Estimates, from a fitted model

# ML-estimated conductivity effective mass of electrons [m₀]; ML-estimated formation enthalpy [eV/atom]
Cu₇S₂O₁₃, 7.4 -1.10
Eu₀.₀₂TePb₀.₉₈, 0.057 -0.39
SrCu₂.₉₄Ni₀.₀₆Ti₄O₁₂, 2.34 -2.60
Cd₁.₁₅In₁.₇Si₀.₀₁₂Sn₀.₁₃₈O₄, 0.223 -1.73
Li2Ho2Hf3S10, 0.66 -1.92
GaP0.57Sb0.43, 0.161 -0.37
Ca1.15In1.632Ga0.068Sn0.15O4, 0.326 -2.41
AgCr₅TlAl₅S₁₆, 1.92 -1.04